A machine-learned model estimated all of the following values to approximate the stated functional; they are not calculations or measurements. Some random noise has been added.

Note on interstitial Ag located at the SiGe(100)/a-Si₀.₆Ca₀.₄O₁.₁₆N₀.₂₉ boundary (remark: an idealized interface; a learned potential made the glass): interface segregation energy (referenced to the dopant inside the semiconductor, negative if the best interface site attracts it) with surrogate r²SCAN is -1.7 eV.
For Na at an interstitial site sitting between the Rh₂Si film and the Si(110) surface (remark: an idealized interface), we find the surrogate r²SCAN bulk-to-interface segregation energy to be -1.42 eV.
Surrogate r²SCAN | the Ga-on-Si substitution in the interfacial region of Zn/Si(110) (remark: an idealized interface) | interfacial segregation energy (energy at the preferred interface site, taking the semiconductor interior as zero) | -1.1 eV
With surrogate r²SCAN, the segregation energy per atom (most stable interface position minus a position inside the semiconductor) for Ga occupying one Si site at the buried interface of V₂C-covered Si(100) (remark: an idealized interface) is -1.2 eV.
Surrogate r²SCAN | NbGe₂ on Si(110) with an interstitial Mo atom at the interface (remark: an idealized interface) | interfacial dopant segregation energy | about -2.5 eV
Our surrogate r²SCAN estimate of the interfacial segregation energy for interstitial Cu at the plane of contact between a-Sn₀.₆Zn₀.₄O₁.₆ and Si(100) (remark: an idealized interface; a learned potential made the glass) is about -0.74 eV.
For one Mo atom in an interstitial position at the interface between Ru and Si(110) (remark: an idealized interface), the bulk-to-interface transfer energy (dopant energy at the best interface site minus that in the semiconductor) at the surrogate r²SCAN level of theory is -2.93 eV.
Entry for a-Si₀.₉Ge₀.₁O₂ on Si(100) with an interstitial Ag atom at the interface (remark: an idealized interface; a learned potential made the glass): surrogate r²SCAN interfacial dopant segregation energy = -2.8 eV.
The surrogate r²SCAN segregation energy (negative when the best interface site is more stable than a site inside the semiconductor) for the In_Si substitutional defect located at the Si(100)/CaAl₂ boundary (remark: an idealized interface) is -2.0 eV.
Note that the surrogate r²SCAN segregation energy per dopant atom for the Os (hcp)/Si(100) interface with one Al atom in an interstitial position (remark: an idealized interface) is -3.0 eV.
With the surrogate r²SCAN functional, the bulk-to-interface segregation energy for the Cr_i defect in the interfacial region of Au (fcc)/Si(110) (remark: an idealized interface) works out to about -1.1 eV.
[surrogate r²SCAN] The dopant segregation energy for interstitial Ag at the PdSn₃/SiGe(100) interface (remark: an idealized interface) is -2.46 eV.
Density functional theory with surrogate r²SCAN puts the segregation energy (minimum dopant energy over interface sites minus its energy within the semiconductor) for a single Pt interstitial sitting between the WN film and the Si(110) surface (remark: an idealized interface) at -1.2 eV.
Estimated segregation energy per atom (most stable interface position minus a position inside the semiconductor) for B at an interstitial site at the interface between In and Si(111) (remark: an idealized interface) (surrogate r²SCAN): -2.1 eV.
When substitutional C sitting between the Pd (fcc) film and the Si(100) surface (remark: an idealized interface) is treated with surrogate r²SCAN, the best-site segregation energy is -0.5 eV.
The table lists the surrogate r²SCAN bulk-to-interface transfer energy (dopant energy at the best interface site minus that in the semiconductor) for W at an interstitial site at the plane of contact between Ca₅Ge₃ (relaxed from COD 1525750) and Si(100) (remark: an idealized interface) as -2.1 eV.
